Estimates only: a machine-learned model predicted what each named method would give, and no value below is a calculation or measurement. Some random noise has been added.

This section concerns cobalt at an interstitial site neighboring lanthanum incorporated on the scandium sublattice in cubic scandium oxide, whose binding energy (positive if they attract) (between neutral defects) in ML-estimated hybrid DFT (HSE06) is about 0.71 eV.
[ML-estimated hybrid DFT (HSE06)] The binding energy of the complex for neutral pair from neutral constituents (positive means attraction) for the B-vacancy pair (BSr–VSr) in tetragonal strontium titanate is 2.96 eV.
ML-estimated hybrid DFT (HSE06) | Zn at the Be position adjacent to a Be vacancy defect in wurtzite beryllium monoxide | binding energy (positive if they attract) (between neutral defects) | 1.5 eV
This section concerns a vacancy of Zn next to Si on S's site in zinc-blende ZnS (F-43m), whose complex binding energy for neutral pair from neutral constituents (positive if bound) in ML-estimated hybrid DFT (HSE06) is about 2.7 eV.
Here the pairing energy (> 0 is attractive) for neutral pair from neutral constituents for a B_i-Hf_i pair in C-type O3Y2 is given by ML-estimated hybrid DFT (HSE06) as 1.72 eV.
If you need the binding energy (positive if they attract) (between neutral defects) for interstitial Au next to interstitial Li in cubic BAs (F-43m), ML-estimated hybrid DFT (HSE06) gives 1.5 eV.
For the binding energy (drop in energy from two distant neutral defects to one neutral pair) of the Mg-on-Mo substitution and the Mn-on-Mo substitution on neighbouring sites in monolayer MoSe2, ML-estimated hybrid DFT (HSE06) yields 1.2 eV.
The ML-estimated hybrid DFT (HSE06) result for the binding energy (positive if they attract) (between neutral defects) of Te on the As site adjacent to Sb on the As site in CuAu-type In₀.₅Ga₀.₅As (alloy in an ordered configuration) is 0.58 eV.
The ML-estimated hybrid DFT (HSE06) data give the neutral-state binding energy for the nearest-neighbour configuration of the Fe adatom and an adsorbed Ta atom in monolayer WSe2 as about 0.6 eV.
For the binding energy (positive if they attract) (between neutral defects) of interstitial Co next to interstitial Li in zinc-blende InP (F-43m), ML-estimated hybrid DFT (HSE06) yields about 0.83 eV.
ML-estimated hybrid DFT (HSE06) puts the E_b for neutral pair from neutral constituents (positive if bound) for Si_Se-Cr_i in zincblende zinc monoselenide (F-43m, cubic) at 3.4 eV.
The entry for copper in an interstitial position adjacent to sodium in an interstitial position in zincblende BAs records the ML-estimated hybrid DFT (HSE06) E_b (neutral defects, energy released on pairing) as 1.0 eV.
